A fitted model's guesses for known or invented materials.

ML-DFT (r2SCAN) gives the (0001) surface of TbPtP in P-6m2 a γ_surf of 1.73 J/m².
ML-r²SCAN+rVV10 predicts that the (010) facet of SbYO3 in P2_1/c (from the bulk band edges) has an ionisation energy of 5.64 eV.